Surrogate-model predictions for known or invented materials:

According to an ML model of an independent-particle absorption spectrum (r2SCAN, shifted to HSE06's gap), Cd3Ti2O9 (space group P-1) has an optical anisotropy Δn (589 nm) of 0.125. According to ML-r²SCAN, Sr3PtZn (space group P21/m) has an rms Fermi velocity ⟨v_F²⟩^(1/2) of 3.91 ×10⁵ m/s. According to ML-r2SCAN+U and HSE06, SmY3(BO3)4 (space group R32) has a piezoelectric coefficient d33 maximized over crystal orientation of 12.4 pC/N. According to ML-r²SCAN, Sc8Ti3GeTe3S7 (space group P1) has a resistivity–mean free path product along the worst axis of 165 ×10⁻¹⁶ Ω m².